About these data: all values are estimated by a machine-learned model of the named method and are neither calculated nor measured. Some random noise has been added.

The ML-predicted r2SCAN data give the bulk-to-interface segregation energy for an interface between amorphous Hf0.9Si0.1O1.45N0.36 and SiGe(001) containing one Sb atom in place of a host Si atom (remark: an idealized interface; a learned potential made the glass) as -0.27 eV.
In the case of the In-on-Si substitution at the interface of TaGe2 on Si(001) (remark: an idealized interface), the minimum segregation energy (interface minus semiconductor interior, at the most favourable site) from ML-predicted r2SCAN is about -1.7 eV.
The ML-predicted r2SCAN number for the bulk-to-interface transfer energy (dopant energy at the best interface site minus that in the semiconductor) of an interstitial B atom where amorphous Zr0.9Y0.1O1.95 meets Si(001) (remark: an idealized interface; a learned potential made the glass) is -2.9 eV.
The interface segregation energy (lowest-energy interface site minus semiconductor bulk site) obtained with ML-predicted r2SCAN for Mg on a host lattice site at the interface of Ge(110) with an overlayer of NbGe2 (remark: an idealized interface) is -1.81 eV.
Modelling the Cr3Si/SiGe(110) heterointerface hosting a single Ga atom replacing Si (remark: an idealized interface) with ML-predicted r2SCAN, one finds that the segregation energy per atom (most stable interface position minus a position inside the semiconductor) is about -0.23 eV.
The short answer is that the ML-predicted r2SCAN interfacial segregation energy (energy at the preferred interface site, taking the semiconductor interior as zero) for the Co_i defect located at the Si(001)/Yb boundary (remark: an idealized interface) is -1.8 eV.
